Estimates for ideal, clean interfaces

| crystal | functional | remark | work of separation (WoS) [J/m^2] |
|---|---|---|---|
| hexagonal Hf(0001)/rhombohedral RbLaO2(10-14) | surrogate r2SCAN+rVV10 | this method failed a lab check: work of separation | 1.2 |
| rutile RuO2(100)/zinc-blende BeTe(110) | surrogate r2SCAN+rVV10 | this method failed a lab check: work of separation | 1.6 |
| rhombohedral Ni3C(10-14)/cubic Ta3Al2C(100) | surrogate r2SCAN+rVV10 | - | 5.1 |
| α-V2C(010)/rhombohedral ZnTiO3(0001) | surrogate r2SCAN+rVV10 | this method failed a lab check: work of separation | 2.3 |
| Pm-3m PrB6(111) on Pm-3m TiRu(100) | surrogate r2SCAN+rVV10 | - | 3.6 |
| Pbam Ti9Se2(010) on Fm-3m ZrN(100) | surrogate r2SCAN+rVV10 | - | 2 |
| antifluorite Rh2P(110)/cubic LaRu2(110) | surrogate r2SCAN+rVV10 | - | 3.6 |
| α-Pa(101)/hexagonal ScB2(11-20) | surrogate r2SCAN+rVV10 | - | 4.5 |
| cubic GaSb(110)/cuprite Cu2O(110) | surrogate r2SCAN+rVV10 | - | 1.3 |
| I41/amd Mo2N(001) on I4/mcm Mo2B(211) | surrogate r2SCAN+rVV10 | - | 4.1 |
| hexagonal Mg(10-10)/zircon-type CaCrO4(110) | surrogate r2SCAN+rVV10 | this method failed a lab check: work of separation | 1.9 |
| AlB2-type YSi2(11-20)/orthorhombic Ru2Si(100) | surrogate r2SCAN+rVV10 | - | 4.7 |